Estimates for ideal, clean interfaces

## HfB2(10-11) (P6/mmm) on a GaSb(110) (F-43m) substrate
ML-predicted r²SCAN+rVV10 results
remark: this method failed a lab check: work of separation
interfacial work of separation: 1.64 J/m²

## Fm-3m Co2FeAl(110) on Fm-3m NaF(100)
ML-predicted r²SCAN+rVV10 results
remark: this method failed a lab check: work of separation
interfacial work of separation: 0.39 J/m²

## Mo(110) coating on YB6(111) (calcium hexaboride type)
ML-predicted r²SCAN+rVV10 results
remark: this method has passed no lab check, and failed one on pairs that react
interfacial work of separation: 3.63 J/m²

## PtSi(100) (Pnma) on a TbAs(100) (Fm-3m) substrate
ML-predicted r²SCAN+rVV10 results
interfacial work of separation: 1.68 J/m²

## ScRh3(100) (Pm-3m) on a LiH(100) (Fm-3m) substrate
ML-predicted r²SCAN+rVV10 results
remark: this method failed a lab check: work of separation
interfacial work of separation: 2.77 J/m²

## Cd(0001) coating on TaN-terminated TaN(0001) (ε-TaN structure)
ML-predicted r²SCAN+rVV10 results
remark: this method has passed no lab check, and failed one on pairs that react
interfacial work of separation: 1.23 J/m²

## Hf2S(0001) (P6_3/mmc) on a V3B2(100) (P4/mbm) substrate
ML-predicted r²SCAN+rVV10 results
interfacial work of separation: 4.55 J/m²

## MoP2(010) (Cmc2_1) on an Al4CO4(110) (Cmc2_1) substrate
ML-predicted r²SCAN+rVV10 results
remark: this method failed a lab check: work of separation
interfacial work of separation: 0.92 J/m²

## R-3m KLaS2(10-14) on Pnma AlO2H(100)
ML-predicted r²SCAN+rVV10 results
interfacial work of separation: 0.59 J/m²

## Mo3Si(110) (Pm-3n) on an Ag2SeO4(011) (Fddd) substrate
ML-predicted r²SCAN+rVV10 results
remark: this method failed a lab check: work of separation
interfacial work of separation: 3.3 J/m²

## Nb(110) (Im-3m) on a BaSe3(100) (P-42_1m) substrate
ML-predicted r²SCAN+rVV10 results
remark: this method failed a lab check: work of separation
interfacial work of separation: 3.48 J/m²

## YMg(100) (Pm-3m) on a CoGe2(201) (Cmce) substrate
ML-predicted r²SCAN+rVV10 results
interfacial work of separation: 3.07 J/m²

## NiTe2(0001) (P-3m1) on a La2O3(01-11) (P-3m1) substrate
ML-predicted r²SCAN+rVV10 results
remark: this method failed a lab check: work of separation
interfacial work of separation: 0.52 J/m²

## Mo(100) (Im-3m) on a SrO2(001) (I4/mmm) substrate
ML-predicted r²SCAN+rVV10 results
remark: this method failed a lab check: work of separation
interfacial work of separation: 4.95 J/m²

## Pnma PrScO3(101) on P-43m Cu3VSe4(100)
ML-predicted r²SCAN+rVV10 results
interfacial work of separation: 1.19 J/m²

## Si(100) (Fd-3m) on a LaSeF(10-10) (P6_3/mmc) substrate
ML-predicted r²SCAN+rVV10 results
interfacial work of separation: 0.79 J/m²